| Crystal | Symmetry | System | Theory | Remark | Result |
|---|---|---|---|---|---|
| Ba₃SbMo₂Au₂S₃ | Cmmm, No. 65 | - | ML-r2SCAN | - | bulk modulus B0 62 GPa |
| Ba₆Mg₂TeAsS₅(101̄2) surface | P3̄m1, No. 164 | - | ML-r2SCAN+rVV10 | - | surface formation energy 0.56 J m⁻² |
| YTiP4Se2 | Cmm2 | - | ML-r2SCAN+rVV10 | - | enthalpy of formation -0.97 eV/atom |
| Ag₂MnNi₂ | Immm, No. 71 | - | ML-r2SCAN | - | predicted band gap 0.00 eV |
| interface of Ca₀.₅Sr₀.₅SnO₃ with Ag₀.₅Na₀.₅SbO₃, (001) orientation, at the in-plane lattice constant of AgTaO₃ | - | - | an ML model of a dielectric-dependent hybrid + spin-orbit coupling | this method failed a lab check | valence-band offset (Sr₀.₅Ca₀.₅SnO₃ minus Na₀.₅Ag₀.₅SbO₃) -1.29 eV |
| amorphous (SiO₂)₀.₅₄₈(MgO)₀.₃₇₆(Ta₂O₅)₀.₀₇₅ | - | - | an ML model of a learned potential | - | density 3.42 g/cm³ |
| Pb₂ZrSeO₆ | R3m, No. 160 | - | ML-HSE06 | - | predicted band gap 4.02 eV |
| CaTh(VO₄)(PO₄) | Pmmn, No. 59 | - | ML-r2SCAN | - | bulk modulus B0 112 GPa |
| TaPd₂ on top of Ge(111) | - | - | ML-r2SCAN with HSE06 band edges | this method failed a lab check | ΦBn 0.62 eV |
| TiWFe4Al2 | P4mm | (111) surface | ML-r2SCAN | - | surface formation energy 2.85 J m⁻² |
| Li₂ThCl₈ | C2/m, No. 12 | - | ML-r2SCAN+rVV10 | - | conduction-band effective mass 8.4 m0 |
| BaNiF₆(112̄0) covered by Zr₅Al₃C(101̄0) | - | - | ML-r2SCAN+rVV10 | this method failed a lab check | separation work 4.22 J m⁻² |